Estimates, from a fitted model

Columns: ML-estimated energy gap [eV]; ML-estimated highest phonon frequency [cm⁻¹]; ML-estimated formation energy [eV atom⁻¹]; ML-estimated melting point [kelvin]
Lu2Te3 = 1.22 156 -1.47 1800
Zn3Ti2Cl4O5 = 3.52 805 -2.22 1100
Pb2Cs3P5S18 = 2.67 622 -0.64 900
Sr0.2Eu0.8Te = 1.99 130 -1.94 1800
Sr2As1.53Bi0.47Se5 = 1.21 264 -1.09 1100
CrRbO2 = 2.82 565 -2.09 1800
NaTbSe2 = 2.96 187 -1.92 1700
Bi2Sn3Se6 = 0.41 181 -0.42 940
Co3Sr3SiO8 = 2.73 838 -2.49 1800
BaPO3 = 6.63 1053 -3.09 1600
CuNa2AsS3 = 2.05 403 -0.73 760
Na1.2Y0.08Nb0.92Cl6 = 2.84 372 -1.66 610
NaLuSe2 (R-3m) = 3.21 192 -1.87 1700
La3Se2NO = 2.28 500 -2.58 1900
Ba4Zr3O10 = 4.63 638 -3.60 2500
CdRbPO4 = 4.84 1066 -2.31 1300
SbBaSe3 = 1.38 222 -1.11 1100
Mn2TeMoS7 = 1.48 464 -0.60 980
In2K2SiSe6 = 2.49 442 -0.95 1000
Hf0.2Ti0.8Se2 (P-3m1) = 0.09 296 -1.26 1400
Tl6TeAs3P = 0.27 296 -0.09 710
La3Ni2Se0.15O6.85 = 2.93 703 -2.82 1900
Ca2GeSe4 = 2.08 306 -1.41 1300
Mg0.1Ni0.9O = 3.86 515 -1.42 2100
Al0.32In0.68P = 2.14 413 -0.48 1400
K2W0.94Mo0.06O4 (C2/m) = 5.18 961 -2.33 1100
Ga3Te2.38Se0.62 = 1.54 286 -0.59 1100
K2Ni3(PO4)2(OH)2 = 4.19 1945 -1.96 1300
KCl0.06Br0.94 = 7.15 133 -2.05 970
SmNaO2 = 5.39 458 -3.03 2200
Dy2RbHCl8 = 6.29 753 -2.27 770
Cd3P0.31As1.69 = 0.12 267 -0.15 1000